- Ag on ZnTe(110): ML-r2SCAN interface energy 0.7 J/m²
- CuZn(110) on PtSi(210) (MnP structure): ML-r²SCAN+rVV10 (remark: this method failed a lab check) work of separation 2.5 J/m²
- ordered Hg0.5Cd0.5S (space group Pna21, #33), Y_Hg defect: ML-r²SCAN+rVV10 with HSE06 band edges (remark: further charges may be stable) transition level above valence band (+1/0) 1.3 eV
- Ru-Mo-Ga compound Ru2MoGa (space group P4/mmm, #123): ML-r2SCAN plasma frequency 5.8 eV